Estimates, from a fitted model

At room temperature, Cu9 La2 Mo3 Ni7 (P-6, no. 174) has an ML-estimated isotropic shear modulus of 59 GPa.